Values estimated by a neural network for known or invented materials:

Rb<sub>2</sub>Co<sub>3</sub>(P<sub>2</sub>O<sub>7</sub>)<sub>2</sub> [No. 2] by ML-r2SCAN+U and HSE06 => static permittivity 6.6
AlIn<sub>3</sub>PbO<sub>7</sub> [No. 6] by ML-r2SCAN => static permittivity 22.1
Ce<sub>2</sub>OBr<sub>3</sub> [No. 2] by ML-HSE06 => static permittivity 11.7
Ba2CaTeO6 [P3m1] by ML-HSE06 => static permittivity 16.9
Ba2RaIn2O6 [I4/mmm] by ML-r2SCAN => static permittivity 22.2
SrGe(AlO<sub>3</sub>)<sub>2</sub> [No. 150] by ML-r2SCAN => static permittivity 8.8
Ba<sub>2</sub>SrSnS<sub>4</sub> [No. 74] by ML-r2SCAN+rVV10 => static permittivity 39.6
Cu<sub>3</sub>NbSeTe<sub>3</sub> [No. 160] by ML-r2SCAN => static permittivity 8.9
Sr(BF4)2 [P2/m] by ML-r2SCAN => static permittivity 5.27
Sr<sub>2</sub>FeIrO<sub>6</sub> [No. 1] by ML-r2SCAN+U and PBEsol+U => static permittivity 34.5
Ca2ScAlSe5 [Cmc21] by ML-r2SCAN and r2SCAN+rVV10 => static permittivity 15.8
NaHf2(PO4)3 [R-3c] by ML-r2SCAN => static permittivity 9.1
GdTiTaO<sub>6</sub> [No. 19] by ML-r2SCAN and HSE06 => static permittivity 32.6
RbScS<sub>2</sub> [No. 166] by ML-r2SCAN => static permittivity 13.0
Mn<sub>2</sub>Cr<sub>2</sub>Sb<sub>2</sub>PbO<sub>12</sub> [No. 163] by ML-r2SCAN => static permittivity 19.9
Fr3RbF4 [Cmmm] by ML-r2SCAN => static permittivity 9.8
CaMnSiS<sub>4</sub> [No. 23] by ML-r2SCAN => static permittivity 14.0
FeBr2 [C2/m] by ML-r2SCAN+U+rVV10 and HSE06 => static permittivity 6.9
InPO4 [Pmn21] by ML-r2SCAN => static permittivity 8.5
FeBi3O6 [R-3] by ML-r2SCAN => static permittivity 37.7
LaAlO<sub>3</sub> [No. 11] by ML-r2SCAN => static permittivity 15.2
CaGa<sub>2</sub>S<sub>4</sub> [No. 66] by ML-r2SCAN => static permittivity 10.6
YSeO<sub>3</sub> [No. 37] by ML-r2SCAN+U+rVV10, with HSE06's ε∞ => static permittivity 10.6
TiRuSi<sub>2</sub>Se<sub>6</sub> [No. 146] by ML-r2SCAN and r2SCAN+rVV10 => static permittivity 14.9
ordered BeTe<sub>0.75</sub>S<sub>0.25</sub> [No. 6] by ML-r2SCANh => static permittivity 8.0
NaLi3Ru2O6 [C2/m] by ML-r2SCAN+U and PBEsol+U => static permittivity 19.0
RbTaOBr<sub>2</sub>Cl<sub>2</sub> [No. 5] by ML-PBE0 => static permittivity 7.8
CdGeAs<sub>2</sub> [No. 100] by ML-r2SCAN => static permittivity 16.5
CoMo<sub>2</sub>Sb<sub>2</sub>O<sub>10</sub> [No. 15] by ML-r2SCAN+U, with HSE06's ε∞ => static permittivity 16.5
VFePdO6 [P-31c] by ML-r2SCAN and HSE06 => static permittivity 50.3
Gd<sub>3</sub>Sc<sub>3</sub>Tl<sub>2</sub>B<sub>8</sub>O<sub>24</sub> [No. 8] by ML-r2SCANh => static permittivity 13.3
MnPdSO<sub>6</sub> [No. 163] by ML-HSE06 => static permittivity 12.7